Estimates for ideal, clean interfaces

With surrogate r²SCAN+rVV10, we obtain for Ir(001) bonded to brookite-structured TiO₂(001) (remark: this method failed a lab check: a work of adhesion's change between two substrates) a reversible work per unit area to separate the interface into two free surfaces of 1.41 J/m2.
With surrogate r²SCAN+rVV10, we obtain for Pd₂Si(101̄0) [P6̄2m]/PrCuS₂(001) [P2₁/c] (remark: this method failed a lab check: work of separation) a work per unit area to separate the interface into two free surfaces of 1.55 J/m2.
With surrogate r²SCAN+rVV10, we obtain for R-3c RhF3(01-12) on P2/c ScTaO4(010) a work per unit area to separate the interface into two free surfaces of 1.64 J/m2.
Calculations on Ru(101̄1) [P6₃/mmc]/BeS(100) [F4̄3m] with surrogate r²SCAN+rVV10 (remark: this method failed a lab check: work of separation) yield a work per unit area to separate the interface into two free surfaces of 2.25 J/m2.